Neural-network predictions for real and hypothetical materials (not simulated directly).

ML-r2SCAN meta-GGA predicts that MnRuCo₄Ga₂ in #166 has a modulus of elasticity in shear of 95 GPa. ML-r2SCAN meta-GGA predicts that MnFeCo₂Rh₂Al₂ in #115 has an incompressibility of 196 GPa.